A fitted model's guesses for known or invented materials.

| Formula | Symmetry | System | Functional | Surface energy γ [J/m2] |
|---|---|---|---|---|
| ZrSc5Ni3HPt8 | P-1, No. 2 | (011) surface | ML-r2SCAN | 1.7 |